# Surrogate-model predictions for possibly hypothetical materials

crystal	space group	case	theory	work function Φ [eV]
manganese aluminum(211) slab	Pm-3m	-	ML-r²SCAN	4.24
Lu₂Ni₂Ga(100) slab	Immm	-	ML-r²SCAN	3.00
ScRu3Ga2	Cmmm	(131) surface	ML-r²SCAN	4.38
AuGe(001) slab	Pnma	-	ML-r²SCAN	4.56
CaRhSi₃(100) slab	I4mm	-	ML-r²SCAN	4.01
Ti₂Fe₃Ir(11-20) slab	P-3m1	-	ML-r²SCAN	4.53
SiFeGa₂(110) slab	P4/mmm	-	ML-r²SCAN	4.45
V₂Ru(110) slab	I4/mmm	-	ML-LDA	4.93